Q: What does ML-r2SCAN with HSE06 band edges give for Mo2N on CdSe(000-1) (remark: this method failed a lab check)?
A: The electron barrier is 0.2 eV.

Q: What does ML-r2SCAN+rVV10 with HSE06 band edges give for Cu(111) bonded to fluorite-type ThO₂(111)?
A: The electron barrier is 2.6 eV.

Task: estimate the ML-r2SCAN+rVV10 result for a neutral Te vacancy in MgBeTe2 in P41212 (Te-rich).
Answer: formation energy 3.7 eV

Q: What does ML-r2SCAN meta-GGA give for MgSiAs₂ (magnesium silicon arsenide) in P-4m2, no. 115?
A: The shear modulus is 30 GPa.

Q: What does ML-r2SCAN+rVV10 with HSE06 band edges give for the 1L Sb₂Te₃/VTe₂ interface (remark: this method failed a lab check)?
A: The electron barrier is 0.3 eV.

Task: estimate the ML-r2SCAN meta-GGA result for the (010) surface of PaTi2ZnGe in P-1.
Answer: surface energy 1.6 J/m²

Q: What does ML-r2SCAN+rVV10 give for the 1L WSi₂N₄/Re(10-10) interface?
A: The unrelaxed work of separation is 0.5 J/m².

Task: estimate the ML model of a dielectric-dependent hybrid with spin–orbit coupling result for PbZrO₃/LaScO₃ (substrate: SrTiO₃(001)) (remark: this method failed a lab check).
Answer: hole barrier from the first layer into the second 0.9 eV

Task: estimate the ML-r2SCAN with hybrid band edges result for the amorphous TaInO₄–4H-SiC interface (remark: a learned potential made the glass; this method failed a lab check).
Answer: electron barrier -0.6 eV

Task: estimate the ML-r2SCAN meta-GGA result for C₁₄H₁₁BrClNO in P-1, no. 2 (remark: without LO-TO splitting).
Answer: highest zone-center phonon 3080 cm⁻¹

Task: estimate the ML-r2SCAN with HSE06 band edges result for MoNi4 on ZnS(110) (remark: this method failed a lab check).
Answer: electron barrier 1.4 eV

Task: estimate the ML-HSE06 with spin–orbit coupling result for In₀.₁₈₇₅Ga₀.₈₁₂₅As₀.₀₆₂₅Sb₀.₉₃₇₅/In₀.₈₁₂₅Al₀.₁₈₇₅As₀.₈₇₅Sb₀.₁₂₅ (substrate: AlAs₀.₃₇₅Sb₀.₆₂₅(001)) (remark: this method failed a lab check).
Answer: hole barrier from the first layer into the second 0.7 eV